Approximate values from a learned model (not calculations).

Sr3Rh8Ge (R3m); ML-DFT-r2SCAN; real part of the dielectric function at 633 nm -12.7
tetragonal Al4AgNi3Ca2 (No. 115); ML-DFT-r2SCAN; real part of the dielectric function at 633 nm -9.8
Ag2CoIrSi2 (P-4m2); ML-DFT-r2SCAN; real part of the dielectric function at 633 nm 0.1
tetragonal Pt9NbP2 (No. 123); ML-DFT-r2SCAN; real part of the dielectric function at 633 nm 12.2
orthorhombic Bi2IrSr (No. 63); ML-r2SCAN+rVV10; real part of the dielectric function at 633 nm 0.9
tetragonal Zn5Re2Tc3Ge5Pd5 (No. 139); ML-DFT-r2SCAN; real part of the dielectric function at 633 nm 5.8
hexagonal Ga2U (No. 191); ML-DFT-r2SCAN; real part of the dielectric function at 633 nm 4.4
hexagonal Au3Ca (No. 194); ML-DFT-r2SCAN; real part of the dielectric function at 633 nm -14.0
Os2PdSn4 (R-3m); ML-DFT-r2SCAN; real part of the dielectric function at 633 nm 0.3
hexagonal Al2Pd3Sc (No. 191); ML-DFT-r2SCAN; real part of the dielectric function at 633 nm -5.8
orthorhombic RuIrAl7ScZr2 (No. 63); ML-DFT-r2SCAN; real part of the dielectric function at 633 nm 1.6
rhombohedral Ta2Zn2Ga2La (No. 166); ML-DFT-r2SCAN; real part of the dielectric function at 633 nm 5.1